Machine-learning estimates, not calculations

compound	system	theory	binding energy (positive if they attract) (Lu_Hf(+1) + Sc_Hf(+1) → Lu_Hf–Sc_Hf(+2)) [eV]
ferroelectric orthorhombic HfO2	complex of substitutional Lu on the Hf site and the Sc_Hf substitutional defect at nearest-neighbour separation	ML-estimated HSE06	0.82